Predictions of a model fitted to DFT for real and hypothetical materials:

orthorhombic intermetallic LaPd6Pt6 in Immm, #71, (100) face by ML-r2SCAN => surface energy per unit area 1.61 J/m^2
tetragonal intermetallic Sn2IrGa8 in P4/mmm, #123, point defect Vac_Sn^×, Sn-rich conditions by ML-r2SCAN => ΔEf 0.11 eV
tetragonal tin rhodium sulfide (Sn5RhS4) in I4/mmm, #139 by ML-r2SCAN+rVV10 => B0 68 GPa
Ca2Mg2Sb3F in R-3m by ML-r2SCAN => predicted band gap 0.04 eV
cubic potassium yttrium magnesium sulfide (KYMg6S8) in Fm-3m, #225 by ML-r2SCAN => average lattice thermal conductivity κL at 300 K without isotope scattering (Boltzmann transport equation, r2SCAN) 2.81 W m⁻¹ K⁻¹
triclinic PdGd2S4O16 in P-1, #2 by ML-r2SCAN and r2SCAN+rVV10 => static dielectric constant ε0 7.1
Ba2AcSbO6 in R-3, (0001) surface by ML-r2SCAN => VBM depth below vacuum 3.19 eV
Sr-terminated strontium hafnate (010) covered by molybdenum(110) by ML-r2SCAN+rVV10 (remark: this method failed a lab check) => ideal work of separation (W_sep) 1.10 J/m^2
I4/mmm TaNi2(001) on Pnma YScO3(100) by ML-r2SCAN+rVV10 (remark: this method failed a lab check) => separation work 2.03 J/m^2
Ca in Im-3m, dilute Fe solute by ML-r2SCAN => heat of solution ΔH_sol from the pure element 1.30 eV
tetragonal Rb2MgSiS4 in P4/nmm, #129 by ML-r2SCAN+rVV10 => hole eff. mass 1.77 m0
trivanadium silicide/cadmium telluride (001) stack by ML-r2SCAN => interfacial energy σ 1.14 J/m^2